Estimated by a model fitted to DFT

Within ML-r2SCAN, mobile interstitial W [+6] in HfO2 [P21/c] (monoclinic) is found to have a rate-limiting migration barrier of 2.46 eV.